ML-r2SCAN+rVV10 predicts that Ba2(C4O4)2(C2O4)·4H2O (space group P21/c, #14) has a predicted band gap of 2.79 eV.

ML-r²SCAN gives Ca2GdZnCuSn3 (space group C2/c) a predicted band gap of 0.00 eV.

ML-r²SCAN gives the V-Mo compound VMo4 (space group C2/m, #12) a predicted band gap of 0.00 eV.

ML-TASK predicts that barium bismuth tin oxide (BaBi4Sn4O15) (space group Cmc21, #36) has a predicted band gap of 3.64 eV.

ML-r²SCAN gives the Gd-Pt compound GdPt (space group P4/mmm, #123) a predicted band gap of 0.00 eV.

ML-r²SCAN predicts that platinum silicide (Pt3Si7) (space group Im-3m, #229) has a predicted band gap of 0.00 eV.

ML-r²SCAN gives Pb5ThHf4O15 (space group R3c) a predicted band gap of 3.41 eV.

ML-r²SCAN gives Mg6MoO15Sn2Zn3 (space group P3, #143) a predicted band gap of 0.49 eV.

ML-r²SCAN gives the Ag-Al compound Ag5Al4 (space group Cmcm, #63) a predicted band gap of 0.00 eV.

ML-r2SCAN+rVV10 predicts that BiP3Se6 (space group Pmc21, #26) has a predicted band gap of 1.00 eV.

ML-r²SCAN predicts that the Ti-La-Cu compound Ti2La3Cu2 (space group C2/m, #12) has a predicted band gap of 0.00 eV.

ML-GGA-PBEsol predicts that lanthanum gold silicide (LaAu4Si3) (space group R-3m, #166) has a predicted band gap of 0.00 eV.